# Learned estimates of DFT results for known or invented materials (not simulated directly)

ML-r²SCAN with HSE06 band edges run on H4 Mg1 Na2 (I4/mmm, no. 139), Mgᵢ (remark: further charges may be stable) finished: charge-state transition level (1+/0) referenced to the VBM = 3.41 eV
ML-r²SCAN+rVV10 run on Eu1 Hg7 S8 Te8 Zn8 (R3m, no. 160) finished: heat of formation = -0.52 eV per atom
ML-DFT (r2SCAN) run on Ag1 Ni1 Sr1 (P-4m2, no. 115) finished: K0 = 51.9 GPa
ML-DD-RSH-CAM run on As2 S3 (P-1, no. 2), F_{S} (remark: further charges may be stable) finished: charge-state transition level (0/1-) referenced to the VBM = 1.80 eV
ML-r²SCAN+rVV10 with HSE06 band edges run on 1L HfS₂ on a Ni(100) electrode (remark: this method failed a lab check) finished: electron Schottky barrier = 0.43 eV
ML-DFT (r2SCAN) run on As14 K3 O18 Rb3 S6 (Pc, no. 7) finished: heat of formation = -1.21 eV per atom
ML-DFT (r2SCAN) run on Na6 O5 Pb1 (Cmmm, no. 65) finished: hole effective mass mp* = 6.1 m0
ML-DFT (r2SCAN) run on LiMgZr6TiTe6N4 (Cm) finished: bulk resistivity at room temperature = 85 micro-ohm cm
ML-DFT (r2SCAN) run on La in Al at 750 K finished: free energy of grain boundary segregation = -1.79 eV
ML-r²SCAN with hybrid band edges run on interface between a-Mg₀.₆Al₀.₄O₁.₂ and 1L MoS₂ (remark: a learned potential made the glass; this method failed a lab check) finished: conduction-band offset ΔEc (Mg₀.₆Al₀.₄O₁.₂ minus MoS₂) = 2.92 eV
ML-DFT (r2SCAN) run on Li1 O6 U1 V1 (P2₁/c, no. 14) finished: optical dielectric constant calculated with r2SCAN = 3.83
ML-r²SCAN+U run on BaBiCoS4 (P212121) finished: hole effective mass mp* = 4.1 m0